- BaGeAs2 (space group C2/c): ML-DD-r2SCANH with spin-orbit coupling energy by which the lowest direct gap exceeds the band gap with the DD-r2SCANH functional 0.10 eV
- KCa6Cd3AgSn3Cl26 (space group P-1): ML-r2SCAN+rVV10 shifted to the HSE06 gap direct absorption onset at α = 10 μm⁻¹ 4.7 eV
- BaGaSnH (space group P3m1): ML-DFT (r2SCAN) vibrational Helmholtz free energy at 100 K 55 meV/atom
- FeSbS (space group P2_1/c): ML-r2SCAN shifted to the HSE06 gap+SOC index of refraction for c-polarized light (589 nm) 4.9
- Sr2Dy2O7 (space group Cm): ML-DFT (r2SCAN) refractive index (RI) 1.9
- BaMg2O6 (space group P-31m): ML-DFT (r2SCAN) vibrational Helmholtz free energy at 298 K 36 meV/atom
- RbCrMo2O8 (space group P-3m1): ML-r2SCAN+U electron DOS mass m_de 4 mₑ
- YLu2HfCo4 (space group R-3m): ML-DFT (r2SCAN) Im ε_inter at ħω = 2 eV 18